Estimates, from a fitted model

# ML-estimated band gap [electron volts]; ML-estimated Debye temperature Θ_D [K]; ML-estimated volume per atom [Å³ per atom]; ML-estimated modulus of compression [gigapascals]
Al0.8B0.2As = 1.93, 402, 20.8, 84
CsAsSe6 = 1.74, 140, 30.8, 12.9
PbNiSrS3 = 1.08, 244, 22.1, 50
CuGaBaF7 = 4.14, 328, 13.11, 51
RbBi4Sb3Pb3S14 = 1.17, 188, 25.7, 33.1
Ge0.04Te0.06Pb0.94Se0.96 = 0.23, 171, 28.8, 50
Ca2SrTeO6 = 4.12, 476, 13.62, 121
Hg3PSe4Br = 2.25, 138, 27.1, 28.5
Na2.5Y0.69Nb0.31Cl6 [P2_1/c] = 3.80, 229, 25.1, 17.9
SnNaCl3 = 3.67, 162, 28.1, 14.9
Ba3GdRhSe6 = 1.16, 203, 28.1, 48.9
CeSeO [P4/nmm] = 1.53, 294, 19.88, 93
Mg2Ga2Te2Se3 = 2.18, 209, 26.1, 36.7
B2Se3 [Fddd] = 2.25, 200, 22.4, 17.4
Be4RbP3 [P4/mmm] = 1.80, 498, 16.30, 55
Zn9Te8O7 = 1.50, 221, 20.3, 49.4